ML-r2SCAN+rVV10 gives VPtSe4 (P1) an estimated lowest direct bandgap of 0.41 eV.
ML-r2SCAN+U predicts that Ba4HfMoO8 (Cmmm) has an A^U of 0.193.
ML-r2SCAN meta-GGA gives In2MgSi3 (Cmmm) an ε2 at 1.25 eV excluding the intraband (Drude) term of 30.0.
ML-r2SCAN+rVV10 predicts that CdK2GeS4 (I-42m) has a ZPE of 33.9 meV per atom.